Machine-learning estimates, not calculations

Q: What does surrogate r²SCAN+rVV10 give for Al(111) in contact with TiSi2(010) (C54 structure) (remark: this method has passed no lab check, and failed one on pairs that react)?
A: The W_sep is 2.33 J/m².

Q: What does surrogate r²SCAN+rVV10 give for Al(001) on Al2O3(01−12) (corundum structure) (remark: this method failed a lab check: a work of adhesion's change between two substrates)?
A: The W_sep is 1.07 J/m².

Q: What does surrogate r²SCAN+rVV10 give for a tetragonal ThOTe(001)/pyrite-type RuSe2(100) junction?
A: The W_sep is 1.13 J/m².

Task: estimate the surrogate r²SCAN+rVV10 result for a rutile IrO2(100)/rhombohedral RbHoS2(0001) junction (remark: this method failed a lab check: work of separation).
Answer: W_sep 0.53 J/m²

Q: What does surrogate r²SCAN+rVV10 give for a hexagonal SrAg5(10-10)/fcc Pb(110) junction?
A: The W_sep is 1.34 J/m².

Task: estimate the surrogate r²SCAN+rVV10 result for Pb(111) in contact with ZnF2(100) (rutile type) (remark: this method has passed no lab check, and failed one on pairs that react).
Answer: W_sep 0.37 J/m²

Task: estimate the surrogate r²SCAN+rVV10 result for an orthorhombic TiGe2(111)/tetragonal ZrSiS(001) junction.
Answer: W_sep 0.49 J/m²

Q: What does surrogate r²SCAN+rVV10 give for a hexagonal Zr(0001)/cubic RuAl(111) junction?
A: The W_sep is 5.42 J/m².